Machine-learning estimates, not calculations

## hexagonal Tc (0001) on top of orthorhombic SrZrO3 (001)
ML-estimated r2SCAN+rVV10 results
remark: this method failed a lab check: work of separation
ideal work of separation: 1.84 J m⁻²

## orthorhombic SiSe2 (010) on top of tetragonal MgSiAs2 (101)
ML-estimated r2SCAN+rVV10 results
ideal work of separation: 0.31 J m⁻²

## P6/mmm NdGa2(0001) on P63/mmc Ti2AlC(0001)
ML-estimated r2SCAN+rVV10 results
ideal work of separation: 3.72 J m⁻²

## hexagonal SrAg5 (0001) on top of cubic LaPd3 (100)
ML-estimated r2SCAN+rVV10 results
ideal work of separation: 2.78 J m⁻²

## orthorhombic Nb3B4 (101) on top of trigonal Ac2O3 (0001)
ML-estimated r2SCAN+rVV10 results
remark: this method failed a lab check: work of separation
ideal work of separation: 2.01 J m⁻²

## hexagonal V2AlC (0001) on top of WC-type ZrTe (10-10)
ML-estimated r2SCAN+rVV10 results
ideal work of separation: 2.27 J m⁻²

## trigonal Ti6O (10-10) on top of cubic Mo3Si (100)
ML-estimated r2SCAN+rVV10 results
ideal work of separation: 4.88 J m⁻²

## hexagonal PtSb (10-11) on top of monoclinic MgV2O6 (001)
ML-estimated r2SCAN+rVV10 results
remark: this method failed a lab check: work of separation
ideal work of separation: 0.59 J m⁻²

## Hf(0001) on MoO2(010) (tugarinovite structure)
ML-estimated r2SCAN+rVV10 results
remark: this method has passed no lab check, and failed one on pairs that react
ideal work of separation: 4.24 J m⁻²

## monoclinic TaSb2 (001) on top of tetragonal CuGaS2 (110)
ML-estimated r2SCAN+rVV10 results
remark: this method failed a lab check: work of separation
ideal work of separation: 2.14 J m⁻²

## tetragonal Pt3Ge (211) on top of CsCl-type VTc (110)
ML-estimated r2SCAN+rVV10 results
ideal work of separation: 4.58 J m⁻²

## MgCu2-type NdPt2 (100) on top of hexagonal Tm (10-10)
ML-estimated r2SCAN+rVV10 results
ideal work of separation: 3.76 J m⁻²

## cubic TbHg (110) on top of tetragonal BaWO4 (101)
ML-estimated r2SCAN+rVV10 results
remark: this method failed a lab check: work of separation
ideal work of separation: 0.93 J m⁻²

## trigonal HfTe2 (0001) on top of rhombohedral Bi (01-15)
ML-estimated r2SCAN+rVV10 results
ideal work of separation: 0.28 J m⁻²

## tetragonal Hf2Si (101) on top of monoclinic CuAl (10-1)
ML-estimated r2SCAN+rVV10 results
ideal work of separation: 3.44 J m⁻²

## B1 KF (100) on top of cubic ZnSe (100)
ML-estimated r2SCAN+rVV10 results
ideal work of separation: 0.44 J m⁻²